* amorphous W₀.₆₉Bi₀.₃₁O₂.₅₃₅: ML-r2SCAN with HSE06's shift (remark: a learned potential made the glass; this method failed a lab check) predicted Tauc gap 3.91 eV
* Bi₃Cr₄O₁₂Sm (space group R3̄m): ML-r2SCAN+U (remark: 4f levels left out) predicted band gap 2.48 eV
* N₂O₁₁Zr₇ (space group P1): ML-r2SCAN (remark: without LO-TO splitting) highest zone-center phonon frequency 778 cm⁻¹
* amorphous Ta₀.₆₆Hf₀.₂₅Al₀.₀₉O₂.₂₈₅: ML-r2SCAN (remark: a learned potential made the glass) static dielectric constant 17.0
* β-Al1.5In0.5O3/β-Al0.75Ga1.25O3 on β-AlIn0.25Ga0.75O3(001): an ML model of a dielectric-dependent hybrid + SOC (remark: this method failed a lab check) hole barrier from the first layer into the second -0.19 eV
* ZrGa2Se2F6 (space group C2/c): ML-r2SCAN+rVV10 predicted band gap 2.47 eV
* sodium metaniobate (space group Amm2), (100) surface plane, from the bulk band edges: ML-r2SCAN ionization potential 5.50 eV
* phosphoryl tribromide (space group Pnma): ML-r2SCAN+rVV10 mean electron effective mass 1.43 electron masses
* gallium monophosphide (space group P6₃mc), nickel-for-gallium substitution (Ni_{Ga}), under the most favorable growth conditions for the defect: ML-r2SCAN with HSE06 band edges (remark: further charges may be stable) formation energy with Fermi level in mid gap 1.18 eV
* Br₆MgPd (space group P3̄1c): ML-HSE06 predicted band gap 1.96 eV
* Sr3Cr4Cu3S10 (space group Pm), at 300 K: ML-r2SCAN isotopically pure lattice thermal conductivity 1.58 W/(m K)
* Ga₇InO₁₂ (space group P1̄), zinc-for-indium substitution (Zn_{In}): ML-r2SCAN with HSE06 band edges (remark: further charges may be stable) transition level above valence band (0/-1) 1.50 eV